ML-r2SCAN+rVV10 gives NaRhO2(10-14) on PtF4(010) (remark: this method failed a lab check) a work of separation of 1.93 J/m². ML-r2SCAN+rVV10 predicts that BeTe(110) on CaMg2Sb2(0001) (remark: this method failed a lab check) has a work of separation of 0.36 J/m². ML-r2SCAN+rVV10 gives GeSb2Te4(0001) on LaTaO4(100), lattice match 3 (remark: this method failed a lab check) a work of separation of 0.34 J/m². ML-r2SCAN+rVV10 gives K2HgO2(110) on cubic ZrO2(111), lattice match 2 (remark: this method failed a lab check) a work of separation of 0.72 J/m².